Estimates for ideal, clean interfaces

compound  method  remark  work of separation [J/m²]
P-3m1 Ta2C(0001) on P63/mmc LiO(0001)  ML-r2SCAN+rVV10  this method failed a lab check: work of separation  9.84